ML-r²SCAN predicts that SrLa₆Co₉Ge₉ [I4̄3m] has a compressional wave velocity of 4.59 km/s.

ML-r²SCAN gives Ga2CoNiSn2Pt2 [Pca21] a compressional wave velocity of 4.32 km/s.

ML-r²SCAN gives BaAgSeF [P4/nmm] a compressional wave velocity of 3.69 km/s.

ML-r²SCAN predicts that Pt5Si3 [P3m1] has a compressional wave velocity of 4.48 km/s.

ML-r²SCAN predicts that KNaLu₂Si₂O₈ [Pnma] has a compressional wave velocity of 5.71 km/s.

ML-r2SCAN+rVV10 predicts that K2ZnBr4 [P21/c] has a compressional wave velocity of 2.63 km/s.

ML-r2SCAN+rVV10 predicts that BaGeSe₂ [P2₁/c] has a compressional wave velocity of 3.14 km/s.

ML-r²SCAN predicts that Ba₃Sr₂Ca₁₂In₁₈Ir₅ [Amm2] has a compressional wave velocity of 3.47 km/s.

ML-r²SCAN predicts that Y₂AuC₂ [C2/m] has a compressional wave velocity of 4.44 km/s.

ML-r2SCAN+rVV10 gives NaBi₃S₄ [C2/m] a compressional wave velocity of 3.25 km/s.

ML-r²SCAN gives SrCaAlGa [F4̄3m] a compressional wave velocity of 4.48 km/s.

ML-r²SCAN gives Sc₂₄In₇Cu₁₆Ir [I4̄m2] a compressional wave velocity of 5.02 km/s.

ML-r²SCAN predicts that SrAu₂(SO₄)₄ [P3̄] has a compressional wave velocity of 3.47 km/s.

ML-r²SCAN gives LaRh5Zn2 [Immm] a compressional wave velocity of 4.71 km/s.

ML-r²SCAN predicts that Ti2Mg5 [R-3m] has a compressional wave velocity of 6.37 km/s.

ML-r²SCAN predicts that Ti₃GeIn₂N₂ [P3m1] has a compressional wave velocity of 6.03 km/s.